Calculated results with some random noise added

The Sr-on-Hf substitution next to Sr on the Hf sublattice in monoclinic HfO2 was studied in approximate HSE06 (remark: the host may rearrange around Sr_Hf–Sr_Hf(0); the host may rearrange around Sr_Hf–Sr_Hf(-2)), where its 0/-2 charge-state transition energy above the VBM equals 1.55 eV.